# Approximate values from a learned model for real and hypothetical materials

We ran ML-HSE on LaY₁₁Si₂Te₁₄ (P4̄m2) and found that its estimated band-gap energy is 0.00 eV. We ran ML-r2SCAN+rVV10 on TaOI₂Br (C2/m) and found that its estimated band-gap energy is 1.37 eV. We ran ML-r²SCAN on the (112) surface of AgBaBiMoO₆ (Pc) and found that its surface energy σ is 0.45 J m-2. We ran ML-r²SCAN on paired As-on-Ni and Ni-on-As antisites in NiAs₂ (P2₁/c) (charge: 0) and found that its energy required to interchange two atoms on nearby lattice sites is 3.07 eV. When Fe on Ta's site in AlTaO4 (C2/m) is calculated with ML-HSE (remark: further charges may be stable), the ε(0/−1) − Ev is 1.45 eV. We ran ML-r²SCAN on Na₂MgSiS₄ (R3m) and found that its CBM effective mass is 0.44 m_e. We ran ML-r²SCAN on Pt₃In/a-Al₂O₃ (remark: a learned potential made the glass) and found that its unrelaxed work of separation is 1.06 J m-2. When the Ga₀.₄₃₇₅In₀.₅₆₂₅As–Al₀.₁₂₅In₀.₈₇₅P heterointerface grown on Al₀.₆₈₇₅Ga₀.₃₁₂₅As(001) is calculated with ML-HSE06 + spin-orbit coupling (remark: this method failed a lab check), the valence band offset (In₀.₅₆₂₅Ga₀.₄₃₇₅As relative to In₀.₈₇₅Al₀.₁₂₅P) is 0.61 eV.